Predictions of a model fitted to DFT for materials that may not exist (not first-principles results)

| Crystal | Space group | Theory | Result |
|---|---|---|---|
| TiSi7O12F8 | Cmm2 | ML-HSE06 | predicted band gap 5.3 eV |
| cubic MgS(100)/monoclinic B4C(010) heterostructure | - | ML-r2SCAN+rVV10 with HSE06 band edges | valence offset (film less substrate) -1.0 eV |